Compound  Symmetry  Case  Method  Mean lattice thermal conductivity with one isotope of each element at 300 K by the Boltzmann equation in r2SCAN [W/(m K)]
monoclinic Ga2Si2O7  No. 12  temperature: 300  ML-r²SCAN  7.7